Estimates, from a fitted model

For each compound: ML-estimated bandgap [eV]; ML-estimated thermal conductivity [W m⁻¹ K⁻¹]; ML-estimated bulk modulus B [GPa]; ML-estimated heat of formation [eV per atom]
Co7Ag4P6O24: 3.63 1.8 90 -1.87
MnFeO3: 1.51 6.5 180 -1.87
GdZnCr3O7: 2.82 3.8 190 -2.64
Rb2Fe8S13: 0.81 3.4 30 -0.69
SnSe0.9O0.1: 0.86 1.0 34 -0.50
Ba0.75Ca0.25S: 3.68 2.8 49 -2.39
Eu4Er2Ir2S2O19: 1.93 3.3 120 -2.62
GdSeI: 2.96 1.4 26 -1.90
Al0.3Ga0.7As0.4P0.6: 2.16 14 80 -0.54
AgHgGeSe3: 1.36 0.27 36 -0.25
SbI0.9Ag2.1 (R-3, rhombohedral): 1.07 1.2 36 -0.13
KLaSe4: 1.76 1.1 33 -1.40
Rb2Nb1.85V0.15P2Se11: 1.48 0.8 17 -0.70
Ge0.16Pb0.84Se: 0.27 0.9 48 -0.45
Rb3GeS3: 3.19 0.8 20 -1.24
Sr0.8Ba0.2FeO2.5: 2.07 4.0 130 -2.44
Na2GeS2Se: 2.79 1.1 27 -0.98
CsSnCl1.8Br1.2: 2.32 0.67 19 -1.52
K2Cd3(SeO3)4: 4.72 1.4 36 -1.33
Cs2AgBiBr4.55I1.45: 2.17 0.30 22 -1.19
Ba2GeSb3.68As0.32S10: 2.08 0.61 29 -0.84
Cu3NbO3.76Se0.24 (P-43m, cubic): 1.98 1.5 90 -1.48
Zr0.85Mg0.15O2: 5.23 3.3 180 -3.70
SiB2O5: 8.78 10 80 -2.87